Values estimated by a neural network (not simulated directly):

We ran ML-r²SCAN+rVV10 on non-crystalline Bi33Ge6S38Sb23 (remark: a learned potential made the glass) and found that its density is 5.67 g/cm³.